Approximate values from a learned model for materials that may not exist (not simulated directly):

Calculations on monoclinic Ba$_2$SiO$_4$ (dibarium silicate) (space group P2$_1$/m) with ML-evGW0 yield a predicted band gap of 7.40 eV.
With ML-HSE06 hybrid DFT, we obtain for triclinic Fe$_8$ZnCu$_3$O$_{16}$ (space group P1) a predicted band gap of 2.58 eV.
With ML-HSE06 hybrid DFT, we obtain for monoclinic Zn$_2$KH$_5$ (space group Cm) a predicted band gap of 4.30 eV.
Calculations on monoclinic ScLiCl$_4$ (space group P2/c) with ML-HSE06 hybrid DFT yield a predicted band gap of 5.15 eV.
With ML-HSE06 hybrid DFT, we obtain for tetragonal Hg$_2$CuPF$_2$ (space group I4$_1$/amd) a predicted band gap of 1.17 eV.
Calculations on Cs4KLa6TcAs2O18 (space group P-1) with ML-HSE06 hybrid DFT yield a predicted band gap of 2.40 eV.
With ML-DD-RSH-CAM with spin-orbit coupling, we obtain for monoclinic C$_{14}$H$_{13}$NOS (space group P2$_1$) a predicted band gap of 5.34 eV.
Calculations on Na4As2WBr10Cl6 (space group I4mm) with ML-HSE06 hybrid DFT yield a predicted band gap of 1.54 eV.
With ML-HSE06 hybrid DFT, we obtain for trigonal HfNiCl$_6$ (space group P$\bar{3}$1m) a predicted band gap of 4.39 eV.
With ML-HSE06 hybrid DFT, we obtain for monoclinic CrMn$_2$F$_6$ (space group C2/m) a predicted band gap of 3.60 eV.
Calculations on Rb2SiBr2F4 (space group I4/mmm) with ML-HSE06 hybrid DFT yield a predicted band gap of 6.20 eV.
With ML-HSE06 hybrid DFT, we obtain for TlGdGeS4 (space group P21) a predicted band gap of 2.97 eV.